# Surrogate-model predictions (not first-principles results)

Within ML-HSE, the trigonal K3NdSb2O6 (10-10) surface in P-3, No. 147 (from the bulk band edges) (remark: 4f levels left out) is found to have an ionisation energy of 4.60 eV.
the rhombohedral Eu2PBr (10-14) surface in R-3m, No. 166 was studied in ML-r2SCAN+rVV10, where its electron work function equals 2.60 eV.
Within ML-HSE06 with spin–orbit coupling, the GaAs0.875P0.125/Hg0.3125Zn0.6875S0.5Se0.5 heterojunction on AlAs(001) (remark: this method failed a lab check) is found to have a VBO (GaAs0.875P0.125 − Hg0.3125Zn0.6875S0.5Se0.5) of 0.77 eV.
Within ML-r²SCAN, triclinic La2AlO4 in P-1, No. 2 is found to have a K0 of 112 GPa.